# Predictions of a model fitted to DFT for real and hypothetical materials

Calculations on La₂Fe₂CN₃ (Cc, No. 9) with ML-r2SCAN yield a resistivity at 300 K of 143 μΩ cm.

Calculations on Hf2TiC (P63/mmc) with ML-r2SCAN yield a resistivity at 300 K of 54 μΩ cm.

Calculations on YCu₂ (Imma, No. 74) with ML-r2SCAN yield a resistivity at 300 K of 30 μΩ cm.

Calculations on RbHf2Zr3N6 (P-6m2) with ML-r2SCAN yield a resistivity at 300 K of 39 μΩ cm.

With ML-r2SCAN, we obtain for ZrNiP₂ (P4/nmm, No. 129) a resistivity at 300 K of 26 μΩ cm.

Calculations on Na₂ZnGe (Cmcm, No. 63) with ML-r2SCAN yield a resistivity at 300 K of 86 μΩ cm.

With ML-r2SCAN, we obtain for LaGa₂Al₂ (I4/mmm, No. 139) a resistivity at 300 K of 22 μΩ cm.

Calculations on TaHf3 (Immm) with ML-r2SCAN yield a resistivity at 300 K of 39 μΩ cm.